Task: estimate the ML-r2SCAN+U result for Mn3V2Cr6GaI24 [P-1].
Answer: shear modulus 8.5 GPa

Task: estimate the ML-r2SCAN+U and HSE06 result for NZrNbO6 [P42nm].
Answer: static dielectric constant 27.8

Q: What does ML-r²SCAN give for crystalline V on amorphous SiO2 (remark: a learned potential made the glass; this method failed a lab check)?
A: The effective work function is 3.90 eV.

Q: What does ML-r2SCAN+U give for a V_O⁰ center in NaCrO(AsO₄) [C2/c, No. 15] (oxygen chemical potential at its upper limit)?
A: The formation energy is 1.55 eV.